Task: estimate the ML-DFT-r2SCAN result for orthorhombic Nb₈Sn₂Sb₆Os₇Ru [Pmm2, orthorhombic].
Answer: modulus of rigidity 84 GPa